# Properties predicted by machine learning for materials that may not exist (not first-principles results)

an ML model of a learned potential run on amorphous Si54Ti28Ta18 oxynitride with 22% N finished: mass per unit volume = 3.85 g/cc
an ML model of a learned potential run on non-crystalline SrO-doped SiO2 (11 mol% SrO) finished: mass per unit volume = 2.45 g/cc
an ML model of a learned potential run on amorphous Si69Sr16Al15 oxynitride with 7% N finished: mass per unit volume = 2.75 g/cc
an ML model of a learned potential run on non-crystalline Si0.98Sc0.02O1.14N0.56 finished: mass per unit volume = 2.58 g/cc
an ML model of a learned potential run on non-crystalline Te35Se33Ga32 finished: mass per unit volume = 4.93 g/cc
an ML model of a learned potential run on amorphous Si77Y23 oxynitride with 9% N finished: mass per unit volume = 2.98 g/cc
an ML model of a learned potential run on amorphous Ge49As12Si13Se21S5 finished: mass per unit volume = 4.37 g/cc
an ML model of a learned potential run on amorphous Al oxynitride with 12% N finished: mass per unit volume = 2.97 g/cc
an ML model of a learned potential run on non-crystalline Te59Ge35Si6 finished: mass per unit volume = 5.16 g/cc
an ML model of a learned potential run on non-crystalline Te53Ge41Ga6 finished: mass per unit volume = 5.38 g/cc
an ML model of a learned potential run on non-crystalline Al2O3-SiO2-La2O3 (molar ratio 33.6:63:3.4) finished: mass per unit volume = 2.73 g/cc
an ML model of a learned potential run on amorphous Ge20Ga17As49Te14 finished: mass per unit volume = 4.96 g/cc
an ML model of a learned potential run on amorphous As22Ge18Si11Te49 finished: mass per unit volume = 4.90 g/cc
an ML model of a learned potential run on amorphous S54Y33Ti13 oxynitride with 28% N finished: mass per unit volume = 4.01 g/cc
an ML model of a learned potential run on non-crystalline Y0.51Al0.26Si0.23O1.08N0.36 finished: mass per unit volume = 4.20 g/cc
an ML model of a learned potential run on non-crystalline Se51As26Te14Si9 finished: mass per unit volume = 4.17 g/cc